monoclinic Ba8In2Hg3Bi4Sb3 in C2/m, No. 12, paired Ba-on-In and In-on-Ba antisites, charge: 0 by ML-r2SCAN meta-GGA => formation energy of a close antisite pair 1.55 eV
In0.1875Al0.125Ga0.6875As0.125P0.875/In0.125Al0.3125Ga0.5625As0.8125P0.1875 interface, coherently strained to (110)-oriented GaAs0.4375Sb0.5625 by ML-HSE06 + SOC (remark: this method failed a lab check) => conduction band step from In0.1875Al0.125Ga0.6875As0.125P0.875 to In0.125Al0.3125Ga0.5625As0.8125P0.1875 -0.01 eV
rhombohedral Hf2SrC2 in R-3m, No. 166 by ML-r2SCAN meta-GGA => resistivity ρ at 300 K 18.9 uOhm cm
Ba7NiTa16O48 in Cm, at 300 K by ML-r2SCAN meta-GGA => lattice contribution to thermal conductivity in the isotopically pure limit 2.15 W/m-K
tetragonal TaCuGe (112) in I4/mmm, No. 139 by ML-r2SCAN meta-GGA => adsorption energy E_ads of H at the r2SCAN level -0.68 eV
a-Zr-Ta-Ba-O (cation ratio Zr:Ta:Ba = 51:27:22) by ML-r2SCAN+rVV10 (remark: a learned potential made the glass) => formation energy E_f -3.45 eV per atom
Rh in Fd-3m, (111) surface by ML-r2SCAN meta-GGA => surface energy per unit area 2.29 J m⁻²
amorphous Al70Si21Hf9 oxynitride with 26% N by ML-r2SCAN meta-GGA (remark: a learned potential made the glass) => static dielectric constant 9.4
Pr3HfAs2Cl7 in P63/mmc by ML-r2SCAN meta-GGA => low-frequency dielectric constant 17.1
ZnTe/Ge interface, coherently strained to (001)-oriented ZnTe by ML-HSE06 + SOC (remark: this method failed a lab check) => conduction band step from ZnTe to Ge -1.27 eV
ZrNi on top of GaP(110) by ML-r2SCAN meta-GGA => γ_int -0.39 J m⁻²
Rb2ZnZrSeS3 in Cm, (001) surface by ML-r2SCAN meta-GGA => ionization potential (IP) 3.06 eV
a-W-Nb-Al-Y-O (cation ratio W:Nb:Al:Y = 37:26:24:13) by ML-r2SCAN+rVV10 (remark: a learned potential made the glass) => density ρ 4.85 g/cm³
tetragonal BaMgPCl in P4/nmm, No. 129 by ML-r2SCAN and r2SCAN+rVV10 => low-frequency dielectric constant 11.4
NbV7O20 in P-1 by ML-r2SCAN meta-GGA => κL (avg., isotopically pure, 300 K, r2SCAN-BTE) 2.92 W/m-K
orthorhombic Y2InN3 (112) in Immm, No. 71 by ML-r2SCAN meta-GGA => ionization potential (IP) 3.81 eV